Estimated by a model fitted to DFT

[estimated HSE06] 3C-SiC (F-43m), nearest-neighbor pair of substitutional Sn on the C sublattice and an O_C substitution (remark: shallow levels aren't counted): +2/+1 charge-state transition energy above the VBM = 1.64 eV